# ML estimates for materials that may not exist (not simulated directly)

1. O4Pt2Sn in Fdd2, (111) surface, from the bulk band edges: ML-r2SCAN+U E_vac − E_VBM 5.42 eV
2. BiK3 in P63/mmc, (10-12) surface, from the bulk band edges: ML-HSE E_vac − E_VBM 2.63 eV
3. CrO4V in Pnc2, (013) surface, from the bulk band edges: ML-r2SCAN+U E_vac − E_VBM 6.80 eV
4. BaIn2O2S2 in Cccm, (011) surface, from the bulk band edges: ML-HSE E_vac − E_VBM 6.37 eV